Predictions of a model fitted to DFT for possibly hypothetical materials (not calculations):

Li1 Mg3 Pd2 (102) surface (P4/mmm) by ML-r²SCAN -> surface energy per unit area 1.07 J/m^2
a-Ti$_{0.47}$La$_{0.35}$Ta$_{0.18}$O$_x$ by ML-r2SCAN with HSE06's shift (remark: a learned potential made the glass; this method failed a lab check) -> predicted Tauc gap 4.42 eV
a-Ga–Ta–Sb–Se (50 at.% Ga, 19 at.% Ta, 18 at.% Sb and 13 at.% Se) by ML-r2SCAN+rVV10 (remark: a learned potential made the glass) -> Young's modulus 70 GPa
1L indium monoselenide in contact with lead (111) by ML-r2SCAN+rVV10 -> unrelaxed work of separation W$_{sep}$ 0.35 J/m^2
Al1 Bi3 La4 O16 Sr4 (P1) by ML-r2SCAN, over all directions -> conduction-band effective mass 1.13 mₑ
PbHf$_{0.5}$Zr$_{0.5}$O$_3$/lanthanum scandate heterojunction, pseudomorphic on KTaO$_3$(001) by an ML model of a dielectric-dependent hybrid with spin–orbit coupling (remark: this method failed a lab check) -> conduction band offset (LaScO$_3$ relative to PbZr$_{0.5}$Hf$_{0.5}$O$_3$) 2.41 eV
Al2 Mg1 Se3 Te1 (R3m) by ML-r2SCAN+rVV10 -> ΔE$_f$ -1.00 eV per atom
amorphous Sc0.8Si0.2O1.6 on monolayer MoS2 by ML-r2SCAN with hybrid band edges (remark: a learned potential made the glass; this method failed a lab check) -> ΔE$_c$ (Sc$_{0.8}$Si$_{0.2}$O$_{1.6}$ relative to MoS$_2$) 2.76 eV